# Surrogate-model predictions for known or invented materials (not simulated directly)

ML-r2SCAN with HSE06's shift run on a-Ti₂₀Ta₆.₈Ge₅.₅O₆₇.₈ (remark: a learned potential made the glass; this method failed a lab check) finished: predicted optical band gap E_g from the Tauc plot = 4.21 eV
ML-r2SCAN with HSE06's shift run on amorphous germanium-antimony-tellurium (15 at.% Ge, 41 at.% Sb and 44 at.% Te) (remark: a learned potential made the glass; this method failed a lab check) finished: predicted optical band gap E_g from the Tauc plot = 0.41 eV
ML-r2SCAN with HSE06's shift run on a-Si₁₄.₉Hf₁₂.₁Al₅.₉Y₁.₇O₆₅.₄ (remark: a learned potential made the glass; this method failed a lab check) finished: predicted optical band gap E_g from the Tauc plot = 6.05 eV
ML-r2SCAN with HSE06's shift run on amorphous tantalum-gallium-selenium (56 at.% Ta, 40 at.% Ga and 4 at.% Se) (remark: a learned potential made the glass; this method failed a lab check) finished: predicted optical band gap E_g from the Tauc plot = 2.66 eV
ML-r2SCAN with HSE06's shift run on a-Zr₂₆.₇Y₅.₅B₂.₄O₆₅.₃ (remark: a learned potential made the glass; this method failed a lab check) finished: predicted optical band gap E_g from the Tauc plot = 5.14 eV
ML-r2SCAN with HSE06's shift run on a-Zr₂₁.₈Lu₇.₃Ti₂.₈Si₂.₈O₆₅.₅ (remark: a learned potential made the glass; this method failed a lab check) finished: predicted optical band gap E_g from the Tauc plot = 4.63 eV
ML-r2SCAN with HSE06's shift run on amorphous tantalum-niobium-selenium (37 at.% Ta, 8 at.% Nb and 55 at.% Se) (remark: a learned potential made the glass; this method failed a lab check) finished: predicted optical band gap E_g from the Tauc plot = 2.21 eV
ML-r2SCAN with HSE06's shift run on a-Si₂₁.₆Ba₈.₂B₇.₅O₆₂.₇ (remark: a learned potential made the glass; this method failed a lab check) finished: predicted optical band gap E_g from the Tauc plot = 6.49 eV
ML-r2SCAN with HSE06's shift run on a-Y₅₀N₅₀ (remark: a learned potential made the glass; this method failed a lab check) finished: predicted optical band gap E_g from the Tauc plot = 2.69 eV
ML-r2SCAN with HSE06's shift run on a-Sc₁₈.₄Al₁₆.₈Lu₄.₈O₆₀ (remark: a learned potential made the glass; this method failed a lab check) finished: predicted optical band gap E_g from the Tauc plot = 5.66 eV
ML-r2SCAN with HSE06's shift run on a-Si₃₂.₉Al₈.₂O₂₀N₃₈.₈ (remark: a learned potential made the glass; this method failed a lab check) finished: predicted optical band gap E_g from the Tauc plot = 4.95 eV
ML-r2SCAN with HSE06's shift run on a-Ta₁₃.₅Si₁₂.₅La₆.₁O₆₇.₉ (remark: a learned potential made the glass; this method failed a lab check) finished: predicted optical band gap E_g from the Tauc plot = 5.15 eV
ML-r2SCAN with HSE06's shift run on a-B₁₅.₇Si₁₃.₄La₈.₂O₆₂.₇ (remark: a learned potential made the glass; this method failed a lab check) finished: predicted optical band gap E_g from the Tauc plot = 6.63 eV
ML-r2SCAN with HSE06's shift run on amorphous silicon-tellurium-sulfur (43 at.% Si, 31 at.% Te and 26 at.% S) (remark: a learned potential made the glass; this method failed a lab check) finished: predicted optical band gap E_g from the Tauc plot = 1.60 eV
ML-r2SCAN with HSE06's shift run on a-Hf₃₈.₂O₃₂.₈N₂₉.₁ (remark: a learned potential made the glass; this method failed a lab check) finished: predicted optical band gap E_g from the Tauc plot = 3.25 eV
ML-r2SCAN with HSE06's shift run on a-Nb₁₇.₆Ba₁₃.₄B₂.₁Si₂.₁O₆₄.₈ (remark: a learned potential made the glass; this method failed a lab check) finished: predicted optical band gap E_g from the Tauc plot = 4.71 eV
ML-r2SCAN with HSE06's shift run on a-B₂₀.₄Si₁₃.₂Zr₆.₄O₄₀.₂N₁₉.₈ (remark: a learned potential made the glass; this method failed a lab check) finished: predicted optical band gap E_g from the Tauc plot = 4.21 eV
ML-r2SCAN with HSE06's shift run on titanium-germanium metallic glass (65 at.% Ti and 35 at.% Ge) (remark: a learned potential made the glass; this method failed a lab check) finished: predicted optical band gap E_g from the Tauc plot = 2.88 eV
ML-r2SCAN with HSE06's shift run on a-Al₂₁.₂Si₁₇.₃O₅₁.₇N₉.₈ (remark: a learned potential made the glass; this method failed a lab check) finished: predicted optical band gap E_g from the Tauc plot = 5.66 eV
ML-r2SCAN with HSE06's shift run on amorphous Na47Si39Mo14 oxide (remark: a learned potential made the glass; this method failed a lab check) finished: predicted optical band gap E_g from the Tauc plot = 4.40 eV
ML-r2SCAN with HSE06's shift run on amorphous germanium-antimony-sulfur (40 at.% Ge, 13 at.% Sb and 47 at.% S) (remark: a learned potential made the glass; this method failed a lab check) finished: predicted optical band gap E_g from the Tauc plot = 0.87 eV
ML-r2SCAN with HSE06's shift run on amorphous Zr79Co21 oxynitride with 32% N (remark: a learned potential made the glass; this method failed a lab check) finished: predicted optical band gap E_g from the Tauc plot = 3.23 eV
ML-r2SCAN with HSE06's shift run on a-Si₂₁.₅Al₉W₇.₂O₃₁.₂N₃₁.₂ (remark: a learned potential made the glass; this method failed a lab check) finished: predicted optical band gap E_g from the Tauc plot = 3.75 eV
ML-r2SCAN with HSE06's shift run on amorphous indium-arsenic-selenium (6 at.% In, 42 at.% As and 52 at.% Se) (remark: a learned potential made the glass; this method failed a lab check) finished: predicted optical band gap E_g from the Tauc plot = 1.40 eV
ML-r2SCAN with HSE06's shift run on amorphous Al71P18Cu11 oxide (remark: a learned potential made the glass; this method failed a lab check) finished: predicted optical band gap E_g from the Tauc plot = 4.86 eV
ML-r2SCAN with HSE06's shift run on a-La₂₆.₅Hf₈.₁B₃.₈O₆₁.₆ (remark: a learned potential made the glass; this method failed a lab check) finished: predicted optical band gap E_g from the Tauc plot = 5.25 eV
ML-r2SCAN with HSE06's shift run on a-Ta₂₃.₅Zr₅.₉O₇₀.₆ (remark: a learned potential made the glass; this method failed a lab check) finished: predicted optical band gap E_g from the Tauc plot = 4.70 eV
ML-r2SCAN with HSE06's shift run on amorphous indium-selenium-sulfur (24 at.% In, 73 at.% Se and 3 at.% S) (remark: a learned potential made the glass; this method failed a lab check) finished: predicted optical band gap E_g from the Tauc plot = 1.28 eV
ML-r2SCAN with HSE06's shift run on amorphous Sn-Ga-W-O (cation ratio Sn:Ga:W = 66:19:15) (remark: a learned potential made the glass; this method failed a lab check) finished: predicted optical band gap E_g from the Tauc plot = 3.19 eV
ML-r2SCAN with HSE06's shift run on amorphous Ta97Ti3 oxide (remark: a learned potential made the glass; this method failed a lab check) finished: predicted optical band gap E_g from the Tauc plot = 4.61 eV
ML-r2SCAN with HSE06's shift run on amorphous Si-Bi-O (cation ratio Si:Bi = 70:30) (remark: a learned potential made the glass; this method failed a lab check) finished: predicted optical band gap E_g from the Tauc plot = 4.55 eV
ML-r2SCAN with HSE06's shift run on amorphous Ge37Ga27Te23S13 (remark: a learned potential made the glass; this method failed a lab check) finished: predicted optical band gap E_g from the Tauc plot = 0.73 eV